# Output of a DFT surrogate (not first-principles results)

Ta2Co2AlGa in P-4m2, (111) surface
functional: ML-r²SCAN
work function: 4.30 eV

BiHgO (101) in P4/nmm
functional: ML-r2SCAN+rVV10
work function: 4.09 eV

Zr5SeS4 (101) in I4/m
functional: ML-r²SCAN
work function: 3.36 eV

Ac2Au2O in R-3m, (12-32) surface
functional: ML-r2SCAN+rVV10
work function: 2.80 eV

Mo3GaOs in R-3m, (10-14) surface
functional: ML-r²SCAN
work function: 4.29 eV

Y2ZrBi2Se (10-11) in P6_3/mmc
functional: ML-r²SCAN
work function: 3.57 eV

Sb3Se (01-12) in R-3m
functional: ML-r2SCAN+rVV10
work function: 4.40 eV

NiRh4Pd (212) in P4/mmm
functional: ML-PBEsol
work function: 5.11 eV